Estimates for ideal, clean interfaces

ML-estimated r²SCAN+rVV10 run on cubic ZrOS(100)/orthorhombic Sr2Ge(001) stack finished: work of separation per unit area = 1.7 J m⁻²
ML-estimated r²SCAN+rVV10 run on Al(001) bonded to Pd2Si(11−21) (remark: this method has passed no lab check, and failed one on pairs that react) finished: interface separation energy = 2.7 J m⁻²
ML-estimated r²SCAN+rVV10 run on Zn(0001) bonded to ZnTiO3(0001) (remark: this method failed a lab check: a work of adhesion's change between two substrates) finished: interface separation energy = 1 J m⁻²
ML-estimated r²SCAN+rVV10 run on F-43m NbRuSb(100) on P-3m1 HfS2(0001) finished: work of separation per unit area = 1.1 J m⁻²
ML-estimated r²SCAN+rVV10 run on tetragonal FeNi(001)/tetragonal BaTe2(101) stack (remark: this method failed a lab check: work of separation) finished: work of separation per unit area = 1.7 J m⁻²
ML-estimated r²SCAN+rVV10 run on F-43m CdSe(111)A on P-3m1 BaMg2P2(0001) finished: work of separation per unit area = 1.1 J m⁻²
ML-estimated r²SCAN+rVV10 run on Ca(001) bonded to Sc-terminated ScB2(0001) (remark: this method has passed no lab check, and failed one on pairs that react) finished: interface separation energy = 1.5 J m⁻²
ML-estimated r²SCAN+rVV10 run on hexagonal Co(10-10)/orthorhombic Sb2Se3(101) stack (remark: this method failed a lab check: work of separation) finished: work of separation per unit area = 2.1 J m⁻²